About these data: all values are estimated by a machine-learned model of the named method and are neither calculated nor measured. Some random noise has been added.

Checked the surrogate HSE06 binding energy for the nearest-neighbour pair of the Mn interstitial and an interstitial Ru atom in rutile SnO2 (remark: all defects neutral) and got about -0.15 eV.
We report the surrogate r2SCAN interfacial segregation energy (energy at the preferred interface site, taking the semiconductor interior as zero) for an extra H atom between lattice sites at the junction of MgPd and Si(111) (remark: an idealized interface) as -0.99 eV.
Within surrogate r2SCAN+rVV10, the impurity-modified work of separation for an interface holding H impurities at 6.0e14 cm⁻² between Ag(111) and VN(001) (rock salt structure) (remark: this method has passed no lab check, and failed one on pairs that react) comes to about 1.3 J/m².
Surrogate HSE06 defect-pair binding energy for one Mo atom in an interstitial position and interstitial Cr in adjacent positions in the silicon lattice (remark: all defects neutral): 1.4 eV.
This section concerns substitutional Te on the Se site and a single Mn adatom in adjacent positions in the monolayer WSe2 lattice (remark: all defects neutral), whose defect-pair binding energy in surrogate HSE06 is 1.19 eV.
Next is the Se-on-O substitution adjacent to Li at an interstitial site in anatase TiO2, where surrogate HSE06 puts the defect-pair binding energy (all species neutral, positive for attraction) at 0.1 eV.
The table lists the surrogate r2SCAN+rVV10 relaxed adhesion energy (work per area to split the interface, minimized over which surface keeps the impurity) for Al(001) in contact with TiSi2(001) (C49 structure) across an interface containing H impurities at 5.3e14 cm⁻² (remark: this method has passed no lab check, and failed one on pairs that react) as 1.68 J/m2.
Surrogate HSE06 pairing energy (isolated neutral defects minus neutral pair, positive if bound) for a defect pair in β-Si3N4 with a vacancy left by a missing Si atom next to Re occupying one Si site: 4.2 eV.
